Surrogate-model predictions

[ML-r²SCAN+rVV10] cubic Nb3Ge(100)/orthorhombic Nb2C(100) interface: interfacial work of separation = 5.19 J/m^2
[ML-r²SCAN+rVV10] bcc Cr(100)/rhombohedral KLaO2(10-14) interface (remark: this method failed a lab check: work of separation): interfacial work of separation = 0.71 J/m^2